Machine-learning estimates, not calculations

W (110) (Im3̄m) on top of ZnS (0001)B (P6₃mc); ML-r²SCAN+rVV10 (remark: this method failed a lab check: work of separation); interfacial work of separation: 2.14 J/m²
Pm-3m RuAl(100) on F-43m NbRuSb(100); ML-r²SCAN+rVV10 (remark: this method failed a lab check: work of separation); interfacial work of separation: 3.75 J/m²
P63/mmc Ti(0001) on Pnma Ir2Si(010); ML-r²SCAN+rVV10; interfacial work of separation: 5.78 J/m²
Pd₂B (110) (Pnnm) on top of SnTe (110) (Fm3̄m); ML-r²SCAN+rVV10 (remark: this method failed a lab check: work of separation); interfacial work of separation: 1.46 J/m²
Sr (001) on CaTiO₃ (001); ML-r²SCAN+rVV10 (remark: this method failed a lab check: a work of adhesion's change between two substrates); interfacial work of separation: 1.03 J/m²
Ge₄As₂Te₇ (0001) (R3̄m) on top of RuGe (100) (P2₁3); ML-r²SCAN+rVV10; interfacial work of separation: 1.17 J/m²
Co (111) (Fm3̄m) on top of ZrTe (112̄0) (P6̄m2); ML-r²SCAN+rVV10; interfacial work of separation: 2.52 J/m²
ScSe (100) (Fm3̄m) on top of ZrW₂ (100) (Fd3̄m); ML-r²SCAN+rVV10; interfacial work of separation: 2.83 J/m²
NbAu₂ (112̄0) (P6/mmm) on top of Zr₃Te (110) (I4̄); ML-r²SCAN+rVV10; interfacial work of separation: 4.05 J/m²
Pm-3m Na3OCl(110) on P42/nmc HfO2(100); ML-r²SCAN+rVV10; interfacial work of separation: 1.64 J/m²
Cmcm ScGe2(010) on Fm-3m Al(111); ML-r²SCAN+rVV10; interfacial work of separation: 1.94 J/m²
BaPd (010) (Cmcm) on top of Pt₃Ge (211) (I4/mcm); ML-r²SCAN+rVV10; interfacial work of separation: 2.42 J/m²
MoB (001) (I4₁/amd) on top of MgCu₂ (100) (Fd3̄m); ML-r²SCAN+rVV10; interfacial work of separation: 3.19 J/m²
R-3 In6WO12(0001) on P-3m1 PtS2(0001); ML-r²SCAN+rVV10; interfacial work of separation: 0.36 J/m²
NiSb₂ (101) (Pnnm) on top of CoSi (100) (P2₁3); ML-r²SCAN+rVV10; interfacial work of separation: 1.96 J/m²
YRh₂ (100) (Fd3̄m) on top of RbAlF₄ (001) (P4/mbm); ML-r²SCAN+rVV10 (remark: this method failed a lab check: work of separation); interfacial work of separation: 0.45 J/m²
V₃Ge (100) (Pm3̄n) on top of SiO₂ (011̄1) (P3₂21); ML-r²SCAN+rVV10 (remark: this method failed a lab check: work of separation); interfacial work of separation: 2.14 J/m²
NbAs₂ (201̄) (C2/m) on top of SrCN₂ (112̄0) (R3̄m); ML-r²SCAN+rVV10 (remark: this method failed a lab check: work of separation); interfacial work of separation: 0.82 J/m²
Cr₃Si (110) (Pm3̄n) on top of SrNb₂O₆ (010) (P2₁/c); ML-r²SCAN+rVV10 (remark: this method failed a lab check: work of separation); interfacial work of separation: 2.62 J/m²
MgTe (101̄0) (P6₃mc) on top of SnTe (111) (Fm3̄m); ML-r²SCAN+rVV10; interfacial work of separation: 0.53 J/m²
Ti₂AlN (0001) (P6₃/mmc) on top of YOF (011̄2) (R3̄m); ML-r²SCAN+rVV10 (remark: this method failed a lab check: work of separation); interfacial work of separation: 1.79 J/m²
Co₂Al₉ (101) (P2₁/c) on top of HfSe₂ (0001) (P3̄m1); ML-r²SCAN+rVV10 (remark: this method failed a lab check: work of separation); interfacial work of separation: 0.95 J/m²
In (101) (I4/mmm) on top of Ni₂B (101) (I4/mcm); ML-r²SCAN+rVV10; interfacial work of separation: 2.67 J/m²
Cmcm LaRh(111) on Fm-3m RbH(110); ML-r²SCAN+rVV10 (remark: this method failed a lab check: work of separation); interfacial work of separation: 0.86 J/m²